Output of a DFT surrogate for real and hypothetical materials (not simulated directly).

a (141)-oriented Ge5 Nb4 V2 surface (Ibam) was studied in ML-DFT-r2SCAN, where its work function φ equals 4.25 eV.

Within ML-r2SCAN+rVV10, Bi3 I7 Se1 (P3m1) is found to have an average electron effective mass of 0.43 m0.